Surrogate-model predictions for possibly hypothetical materials.

When the Ca₀.₅Pb₀.₅Zr₀.₇₅Sn₀.₂₅O₃/Pb₀.₅Ca₀.₅ZrO₃ interface, coherently strained to (001)-oriented BiAlO₃ is calculated with an ML model of a dielectric-dependent hybrid with spin–orbit coupling (remark: this method failed a lab check), the hole barrier from the first layer into the second is -0.1 eV. We ran ML-DD-RSH-CAM on a substitutional vanadium impurity at the dysprosium site in double perovskite NbDySr₂O₆ (remark: further charges may be stable; 4f levels left out) and found that its transition level above valence band (+1/0) is 3.1 eV. When Hf₄RhMg in I4/mcm is calculated with ML-r²SCAN+rVV10, the shear modulus is 35 GPa. When hydrogen in an interstitial position (Hᵢ) in RhF₃ (rhodium trifluoride) in R3̄c is calculated with ML-HSE06 (remark: further charges may be stable), the transition level above valence band (+1/0) is 2.1 eV. When ML MoTe₂ supported on NiTe₂ is calculated with ML-r²SCAN+rVV10, the unrelaxed work of separation is 0.3 J/m². When amorphous zinc indium tin germanium oxide (In/(Zn+In+Sn+Ge) = 0.23, Sn/(Zn+In+Sn+Ge) = 0.14, Ge/(Zn+In+Sn+Ge) = 0.09) is calculated with ML-r²SCAN+rVV10 (remark: a learned potential made the glass), the formation energy is -1.7 eV/atom. When Ga₂CuAgSe₄ in I4̄ is calculated with ML-HSE06, the electronic permittivity is 7.5. We ran ML-r2SCAN on the (001) surface of ZnZrGe in I4/mmm and found that its work function is 4.1 eV. When a film of Cu₃NbSe₄(110) on tetragonal BaTiO₃(100), fit 2 is calculated with ML-r²SCAN+rVV10 with HSE06 band edges, the valence offset (film less substrate) is 2.1 eV. When Zr₅H₄S₂ in I4/mmm is calculated with ML-PBEsol, the formation energy is -1.0 eV/atom. We ran ML-r²SCAN+rVV10 on amorphous Ca38Fe35Al27 oxide (remark: a learned potential made the glass) and found that its formation energy is -2.9 eV/atom. When ReW₉ in P1̄ is calculated with ML-r2SCAN, the plasma frequency is 6.6 eV. When BeBa₂P₂ in Ibam is calculated with ML-r²SCAN and r²SCAN+rVV10, the static dielectric constant is 20. We ran ML-r2SCAN on amorphous AlSiYON (17.2 at.% Al, 13 at.% Si, 8 at.% Y, 57.4 at.% O and 4.3 at.% N) (remark: a learned potential made the glass) and found that its formation energy is -3.1 eV/atom. When a substitutional nitrogen impurity at the arsenic site (NAs) in Ba₃As₁₄ in P2₁/c (in the growth that favours it most) is calculated with ML-r²SCAN+rVV10 with HSE06 band edges (remark: further charges may be stable), the formation energy with Fermi level in mid gap is 1.8 eV. We ran ML-r²SCAN+rVV10 on ordered Cs₀.₅Na₀.₅CdP in P3̄m1 and found that its electron effective mass is 0.10 m_e. We ran ML-r²SCAN+rVV10 with HSE06 band edges on a film of HgCdTe₂(100) [zincblende (110)] on SmSI(0001) (remark: 4f levels left out) and found that its valence offset (film less substrate) is 1.6 eV. We ran ML-r2SCAN on ordered MgSnSb₀.₀₆₂₅P₁.₉₃₇₅ in C2 and found that its electron effective mass is 0.22 m_e. We ran ML-r2SCAN on Os₆V₂P in Fm3̄m and found that its predicted band gap is 0.0 eV. When Sr3La15BiAs18 in P1 is calculated with ML-r²SCAN+rVV10, the bulk modulus is 64 GPa. We ran ML-HSE06 with spin–orbit coupling on the Ga₀.₉₃₇₅In₀.₀₆₂₅N/Ga₀.₁₈₇₅Al₀.₈₁₂₅N interface, coherently strained to (101̄0)-oriented ZnO (remark: this method failed a lab check) and found that its hole barrier from the first layer into the second is 0.5 eV. When PtCoCrV in Pmmm is calculated with ML-r2SCAN, the shear modulus is 101 GPa. When BaCaMg2O4 in P21/c is calculated with ML-r2SCAN, the static dielectric constant is 15. When an isolated Hf impurity in Rh (rhodium) is calculated with ML-r2SCAN, the heat of solution from its element is -2.6 eV.